Calculated results with some random noise added

approximate HSE06 gives a lutetium-on-hafnium substitution in Hf1 O2 (space group Pca21, No. 29) (remark: the host may rearrange around Lu_Hf(+1)) a (+1/0) thermodynamic transition level above the valence band edge of 0.86 eV.